Machine-learning estimates for possibly hypothetical materials (not first-principles results)

[ML-r2SCAN+rVV10 with HSE06 band edges] SrSe [Fm-3m, cubic], B substitutional on Se (remark: further charges may be stable): acceptor level (0/−) above Ev = 1.80 eV
[ML-r2SCAN+rVV10] Sc4Ti3P2Pt2S16 [Immm, orthorhombic]: enthalpy of formation = -1.37 eV per atom